A fitted model's guesses for materials that may not exist (not simulated directly).

CoFe₂Ge₂(100) surface [Pmma] by ML-DFT (r2SCAN) → isotropic part of the surface stress tensor (positive for tension) 1.02 N/m
Ba2Co3O8 [R-3m], (10-14) surface by ML-DFT (r2SCAN) → isotropic part of the surface stress tensor (positive for tension) 1.24 N/m
ZrRe₂(202̄1) surface [P6₃/mmc] by ML-DFT (r2SCAN) → isotropic part of the surface stress tensor (positive for tension) 3.15 N/m
Ta₄CoMn(100) surface [P4/mmm] by ML-DFT (r2SCAN) → isotropic part of the surface stress tensor (positive for tension) 2.83 N/m
MgGaSbSe(112̄0) surface [R3m] by ML-r²SCAN+rVV10 → isotropic part of the surface stress tensor (positive for tension) 0.42 N/m
Al₃SiTe₂(0001) surface [R3m] by ML-r²SCAN+rVV10 → isotropic part of the surface stress tensor (positive for tension) 0.07 N/m
MoFeP(100) surface [P2₁/m] by ML-DFT (r2SCAN) → isotropic part of the surface stress tensor (positive for tension) 0.75 N/m
Ba₇P₃N(130) surface [Cmcm] by ML-DFT (r2SCAN) → isotropic part of the surface stress tensor (positive for tension) 0.57 N/m
NbSe₂(0001) surface [P3̄m1] by ML-r²SCAN+rVV10 → isotropic part of the surface stress tensor (positive for tension) 0.04 N/m
Ag₃B₃S₁₀(112) surface [P1̄] by ML-DFT (r2SCAN) → isotropic part of the surface stress tensor (positive for tension) 0.14 N/m
CuMgNiN₄(010) surface [Cmcm] by ML-DFT (r2SCAN) → isotropic part of the surface stress tensor (positive for tension) 1.08 N/m
Sc₃Pd₄(112̄0) surface [R3̄] by ML-DFT (r2SCAN) → isotropic part of the surface stress tensor (positive for tension) 1.38 N/m
BaZn₂As₂(0001) surface [P3̄m1] by ML-DFT (r2SCAN) → isotropic part of the surface stress tensor (positive for tension) 0.59 N/m
Ir2FeSb [Fm-3m], (100) surface by ML-DFT (r2SCAN) → isotropic part of the surface stress tensor (positive for tension) 2.37 N/m
TiAgPt₂(101) surface [I4/mmm] by ML-DFT (r2SCAN) → isotropic part of the surface stress tensor (positive for tension) 2.05 N/m
TiIrP [Pnma], (210) surface by ML-DFT (r2SCAN) → isotropic part of the surface stress tensor (positive for tension) 3.20 N/m
Nb₁₀Si₆C(0001) surface [P3̄1m] by ML-DFT (r2SCAN) → isotropic part of the surface stress tensor (positive for tension) 2.10 N/m
Mn₂Pd₂Al(213) surface [I4/mmm] by ML-DFT (r2SCAN) → isotropic part of the surface stress tensor (positive for tension) 1.44 N/m
RhSi₂(001) surface [P2₁/c] by ML-DFT (r2SCAN) → isotropic part of the surface stress tensor (positive for tension) 0.22 N/m
MnNiGe [Pmmm], (013) surface by ML-DFT (r2SCAN) → isotropic part of the surface stress tensor (positive for tension) 1.98 N/m
KSrGeAs₂(11̄1) surface [P1̄] by ML-r²SCAN+rVV10 → isotropic part of the surface stress tensor (positive for tension) 0.27 N/m
Heusler Co₂HfGa(100) surface by ML-DFT (r2SCAN) → isotropic part of the surface stress tensor (positive for tension) 2.95 N/m
Ni2VSn [C2/m], (10-1) surface by ML-DFT (r2SCAN) → isotropic part of the surface stress tensor (positive for tension) 2.62 N/m
MoRu₄Ga₃(211) surface [Im3̄m] by ML-DFT (r2SCAN) → isotropic part of the surface stress tensor (positive for tension) 2.91 N/m
ZnSe(311) surface [Fm3̄m] by ML-DFT (r2SCAN) → isotropic part of the surface stress tensor (positive for tension) 0.12 N/m
CoNi2B3 [Cmcm], (150) surface by ML-DFT (r2SCAN) → isotropic part of the surface stress tensor (positive for tension) 4.09 N/m
Y₂InZn₂(100) surface [Pbam] by ML-DFT (r2SCAN) → isotropic part of the surface stress tensor (positive for tension) 0.74 N/m
In4Sb3Se [I-42m], (101) surface by ML-r²SCAN+rVV10 → isotropic part of the surface stress tensor (positive for tension) 1.21 N/m
LaMg6Ga2Pd3Pt [Cmme], (221) surface by ML-DFT (r2SCAN) → isotropic part of the surface stress tensor (positive for tension) 0.86 N/m
Y₃InS₆(021) surface [Pnnm] by ML-DFT (r2SCAN) → isotropic part of the surface stress tensor (positive for tension) 0.66 N/m
YInGeO₅(100) surface [Pbam] by ML-DFT (r2SCAN) → isotropic part of the surface stress tensor (positive for tension) 0.59 N/m
SbAgAu4 [C2/m], (010) surface by ML-DFT (r2SCAN) → isotropic part of the surface stress tensor (positive for tension) 1.63 N/m